Estimated by a model fitted to DFT

formula; method; remark; result
Pnma TiB(001) on Pm-3n V3Si(110); ML-estimated r2SCAN+rVV10; -; work of separation (WoS) 5.73 J/m²
Be(0001) deposited on BaMoO3(110); ML-estimated r2SCAN+rVV10; -; work of separation (WoS) 1.95 J/m²
P6/mmm BaAg5(0001) on P4/mmm Ba2Nb5O9(001); ML-estimated r2SCAN+rVV10; -; work of separation (WoS) 1.38 J/m²
Nb(110)–Cu2O(111) interface; ML-estimated r2SCAN+rVV10; this method failed a lab check: a work of adhesion's change between two substrates; interfacial cleavage energy 3.17 J/m²
NdMg2(111) deposited on TiW(100) [bcc (100)]; ML-estimated r2SCAN+rVV10; -; work of separation (WoS) 2.63 J/m²
TmMg(110) deposited on ZrPtGe(100); ML-estimated r2SCAN+rVV10; -; work of separation (WoS) 3.16 J/m²
Fm-3m ZrN(100) on Pnma Sr3SiO(010); ML-estimated r2SCAN+rVV10; this method failed a lab check: work of separation; work of separation (WoS) 1.15 J/m²
ZrGe2(010) deposited on SrRuO3(100); ML-estimated r2SCAN+rVV10; -; work of separation (WoS) 2.96 J/m²
hexagonal BN(0001) deposited on MgBe2N2(0001); ML-estimated r2SCAN+rVV10; -; work of separation (WoS) 0.29 J/m²
ScS(100) deposited on HfMo2(110); ML-estimated r2SCAN+rVV10; -; work of separation (WoS) 2.33 J/m²
Ti(0001) deposited on Ti3B4(001); ML-estimated r2SCAN+rVV10; -; work of separation (WoS) 3.84 J/m²
Pm-3m ZrRh3(111) on P6/mmm SrPd5(0001); ML-estimated r2SCAN+rVV10; -; work of separation (WoS) 4.11 J/m²
Pnma GdGaO3(001) on P-62m CaP(10-10); ML-estimated r2SCAN+rVV10; -; work of separation (WoS) 1.75 J/m²
CuZn(110)–TaN-terminated Ta2N(11−21) interface; ML-estimated r2SCAN+rVV10; this method has passed no lab check, and failed one on pairs that react; interfacial cleavage energy 3.1 J/m²
ScSb(100) deposited on CsAu(110); ML-estimated r2SCAN+rVV10; this method failed a lab check: work of separation; work of separation (WoS) 0.63 J/m²
PdAs2(100) deposited on LaRh2(100); ML-estimated r2SCAN+rVV10; -; work of separation (WoS) 2.77 J/m²
Fm-3m Th(100) on Fm-3m Rh2P(100); ML-estimated r2SCAN+rVV10; -; work of separation (WoS) 4.64 J/m²
Nb5N6(0001) deposited on TiGe2(010); ML-estimated r2SCAN+rVV10; -; work of separation (WoS) 2.38 J/m²
ScAl3(110) deposited on MnO2(110); ML-estimated r2SCAN+rVV10; this method failed a lab check: work of separation; work of separation (WoS) 3.16 J/m²
F-43m AlP(110) on P21/c Ca3WO6(010); ML-estimated r2SCAN+rVV10; -; work of separation (WoS) 1.99 J/m²
La(111)–LaGaO3(120) interface; ML-estimated r2SCAN+rVV10; this method failed a lab check: a work of adhesion's change between two substrates; interfacial cleavage energy 2.52 J/m²
Fd-3m Ge(111) on Pnma SrY2O4(100); ML-estimated r2SCAN+rVV10; -; work of separation (WoS) 0.92 J/m²
ZnGeAs2(101) deposited on CuGaSe2(101); ML-estimated r2SCAN+rVV10; -; work of separation (WoS) 0.68 J/m²
PtCoO2(01-12) deposited on TiAl(101); ML-estimated r2SCAN+rVV10; -; work of separation (WoS) 3.62 J/m²